BLaNP2 [P-3m1, trigonal] | ML-r2SCAN meta-GGA (remark: without LO-TO splitting) | ω_max(Γ) 1463 1/cm
CdO6Se2Sr [P21/c, monoclinic] | ML-r2SCAN meta-GGA | r2SCAN-BTE orientationally averaged lattice thermal conductivity at 300 K in the isotopically pure limit 1.3 W/(m·K)
AgBr4Na3 [P21, monoclinic] | ML-r2SCAN meta-GGA | low-frequency dielectric constant 8
Fm-3m Pt(110) on F-43m InP(100), fit 2 | ML-r2SCAN+rVV10 with HSE06 band edges (remark: this method failed a lab check) | barrier height ΦBn 0.6 eV
BiPd3Sc3Zr [Fm-3m, cubic] | ML-r2SCAN meta-GGA | estimated band gap Eg 0.0 eV
CuInW2O8 [C2/c], N on O's site | ML-r2SCAN with HSE06 band edges (remark: further charges may be stable) | (0/+) defect level above the top of the valence band 0.0 eV
As2SrZn2 [Pnma, orthorhombic] | ML-HSE06 hybrid DFT | estimated band gap Eg 1.0 eV
a-Si7Sb11Te50Se32 | an ML model of a learned potential | mass density 5.1 g cm⁻³